Formula, Symmetry, System, Functional, Remark, Result
trigonal zirconium diselenide, P-3m1, I incorporated on the Se sublattice, ML-DD-RSH-CAM, further charges may be stable, transition level above valence band (+1/0) 1.01 eV
P63/mmc MoTe2(0001) on P63/mmc SrAgP(0001), -, -, ML-r²SCAN+rVV10 with HSE06 band edges, -, valence offset (film less substrate) -1.12 eV
V3B2(201) (P4/mbm) on FePt(101) (P4/mmm), -, -, ML-r²SCAN+rVV10, this method failed a lab check, work of separation 4.61 J/m²
monolayer MoSi2N4 on Nb(100), -, -, ML-r²SCAN+rVV10 with HSE06 band edges, this method failed a lab check, electron barrier -0.04 eV
triclinic Rb2CaAl2Se4S2, P-1, -, ML-r²SCAN+rVV10, -, mean electron mass 0.92 m_e
orthorhombic yttrium iron silicide YFe4Si2 (010), Pnnm, -, ML-DFT-r2SCAN, -, surface energy 2.07 J/m2
orthorhombic erbium copper sulfide ErCuS2, Pnma, temperature: 300, ML-r²SCAN+D4, -, mean lattice thermal conductivity with one isotope of each element at 300 K by the Boltzmann equation in r2SCAN 1.99 W/(m K)
triclinic La18H10S4, P-1, -, ML-DFT-HSE06, -, predicted band gap 0.00 eV
orthorhombic titanium palladium carbide Ti3PdC, Imma, -, ML-DFT-r2SCAN, -, plasma frequency 2.37 eV
rhombohedral yttrium sesquitelluride, R-3m, "Y vacancy migration, ion charge: 3, path: the easiest", ML-HSE06 on a learned potential's paths, -, migration barrier 1.28 eV
cubic Mn-Hf-Ga compound Mn2HfGa (111), Fm-3m, -, ML-DFT-r2SCAN, -, work function 3.80 eV
a-Si0.78Zr0.22O1.15N0.57, -, -, ML-r²SCAN+rVV10, a learned potential made the glass, Young's modulus 119 GPa
Cu3Ag8In, P3m1, -, ML-DFT-r2SCAN, -, predicted band gap 0.00 eV
Yb contact to H-terminated diamond(100), -, -, ML-r²SCAN with HSE06 band edges, this method failed a lab check, electron barrier 3.64 eV
"a-HfO2–WO3 (71 mol% HfO2, 29 mol% WO3)", -, -, ML-r²SCAN+rVV10, a learned potential made the glass, density 7.99 g/cm³
orthorhombic dicesium cadmium tetrabromide, Pnma, -, ML-DFT-HSE06, -, predicted band gap 4.51 eV
HfCo2 on GaN(0001), -, -, ML-DFT-r2SCAN, -, interface energy 0.22 J/m²
P6222 NbSi2(10-10) on P63mc AlN(10-10), -, -, ML-r²SCAN+rVV10 with HSE06 band edges, this method failed a lab check, electron barrier 2.46 eV
hexagonal CsMgPO4·6H2O, -, -, ML-r²SCAN+rVV10, -, energy of formation -1.55 eV/atom
triclinic Cs2H2SiP4O14, P-1, -, ML-DFT-r2SCAN, -, electronic permittivity 2.38
double-layer Ta2AgS4, -, -, ML-r²SCAN+rVV10, this method failed a lab check, work of separation 0.404 J/m²
Na2Mg11Be2SnAs10, P4mm, (110) surface, an ML model of the study of adsorption in HSE06+D4 (starting from r²SCAN+rVV10's structures), -, adsorption energy of S by HSE06+D4 -1.21 eV
CdS0.3125Se0.6875/Al0.0625Ga0.9375Sb on GaSb(001), -, -, ML-HSE06 + spin-orbit coupling, this method failed a lab check, electron barrier from the first layer into the second 0.66 eV
triclinic GaTi4SbO12, P-1, -, ML-DFT-r2SCAN, -, electronic permittivity by r2SCAN 5.63